# Predictions of a model fitted to DFT for known or invented materials (not simulated directly)

[ML-r2SCAN+U] GeNiO3 in Pnma, No. 62, at 300 K: median free path of the heat carriers = 61 nm
[ML-r2SCAN] Sr3Co(ON)3 in P63/m, at 300 K: median free path of the heat carriers = 21.0 nm
[ML-r2SCAN] BiPdSc in F-43m, No. 216, at 300 K: median free path of the heat carriers = 81 nm
[ML-r2SCAN] RaAs2O6 in C2/c, No. 15, at 300 K: median free path of the heat carriers = 16.1 nm
[ML-r2SCAN] Nb2Sn2O7 in Cc, No. 9, at 300 K: median free path of the heat carriers = 11.0 nm
[ML-r2SCAN] ZnBeSe2 in R3m, at 300 K: median free path of the heat carriers = 108 nm
[ML-r2SCAN] Sr2(SO3)F2 in Pnma, at 300 K: median free path of the heat carriers = 10.9 nm
[ML-r2SCAN] NbNa2SbO6 in R3, No. 146, at 300 K: median free path of the heat carriers = 27.1 nm